Estimated by a model fitted to DFT

* Pt2Te3(0001)/Zn3Mo2O9(001) stack: ML-predicted r2SCAN+rVV10 (remark: this method failed a lab check: work of separation) work of interfacial separation 0.29 J m⁻²
* Sb(0001)/ZrW2(100) stack: ML-predicted r2SCAN+rVV10 work of interfacial separation 2.79 J m⁻²
* TmIn3(111)/Ca2SnO4(010) stack: ML-predicted r2SCAN+rVV10 (remark: this method failed a lab check: work of separation) work of interfacial separation 2.15 J m⁻²
* VB(010)/YPd3(111) stack: ML-predicted r2SCAN+rVV10 work of interfacial separation 3.59 J m⁻²
* ThTe(110)/CoSi2(111) stack: ML-predicted r2SCAN+rVV10 work of interfacial separation 2.15 J m⁻²
* ZrGe(110)/Nb3Sn(100) stack: ML-predicted r2SCAN+rVV10 work of interfacial separation 3.51 J m⁻²
* Pbam Y4C5(100) on I4/mmm NbGa3(101): ML-predicted r2SCAN+rVV10 work of interfacial separation 1.69 J m⁻²
* Gd2BiO2(101)/TmTl(110) stack: ML-predicted r2SCAN+rVV10 work of interfacial separation 1.59 J m⁻²